| crystal | symmetry | system | theory | remark | result |
|---|---|---|---|---|---|
| AlN (aluminium nitride) | P6<sub>3</sub>mc, hexagonal | Zn<sub>Al</sub> | an ML model of the study of a defect (r2SCAN, against HSE06's band edges, with one trapped carrier's self-interaction removed) | further charges may be stable | defect formation energy for a midgap Fermi level, minimized over the allowed atomic chemical potentials 1.13 eV |
| Pt<sub>3</sub>Sn(111) in contact with Hf-terminated SrHfO<sub>3</sub>(101) (orthorhombic perovskite structure) | - | - | ML-r2SCAN+rVV10 with HSE06 band edges | - | E<sub>c</sub> − E<sub>F</sub> at the interface 3.24 eV |
| a-Zr<sub>0.47</sub>Al<sub>0.42</sub>Sc<sub>0.11</sub>O<sub>x</sub> | - | - | ML-r2SCAN+rVV10 | a learned potential made the glass | elastic modulus 144 GPa |
| Bi<sub>2</sub>In<sub>4</sub>BaK<sub>2</sub>Ge<sub>2</sub> | R-3m, rhombohedral | - | ML-r2SCAN+rVV10 | - | enthalpy of formation -0.38 eV per atom |
| Sn (elemental tin) | Fd-3m, cubic | dilute Si solute | ML-DFT-r2SCAN | - | heat of solution ΔH<sub>sol</sub> from the pure element 0.75 eV |
| Cd<sub>5</sub>Ti<sub>2</sub>Hf<sub>3</sub>N<sub>10</sub> | Cc, monoclinic | (010) face, from the bulk band edges | ML-DFT-HSE06 | - | ionization potential (IP) 4.82 eV |
| CrFeMnO<sub>4</sub> | P4<sub>1</sub>22, tetragonal | - | ML-DFT-HSE06 | - | clamped-ion dielectric permittivity ε(∞) 4.93 |
| BaCo3(O2)4 | P2/c | - | ML-GW (G₀W₀@r2SCAN) | - | estimated band gap 1.06 eV |
| Rb2ZnSiSe4 | I-4 | - | ML-r2SCAN+rVV10 | without LO-TO splitting | highest phonon wavenumber at q = 0 (without LO–TO splitting) 422 cm-1 |
| TiTaP<sub>3</sub>O<sub>12</sub> | R3c, rhombohedral | (11-20) face | ML-RPBE | - | ΔE_Cl (RPBE) 0.27 eV |
| interface of In<sub>0.5625</sub>Al<sub>0.25</sub>Ga<sub>0.1875</sub>As with GaSb grown on In<sub>0.6875</sub>Al<sub>0.3125</sub>As(001) | - | - | ML-HSE06 with spin–orbit coupling | this method failed a lab check | valence band step from GaSb to In<sub>0.5625</sub>Al<sub>0.25</sub>Ga<sub>0.1875</sub>As -0.86 eV |
| Zr<sub>2</sub>Hf<sub>2</sub>BSe<sub>5</sub> | C2/m, monoclinic | (311) face | ML-DFT-r2SCAN | - | WF 4.21 eV |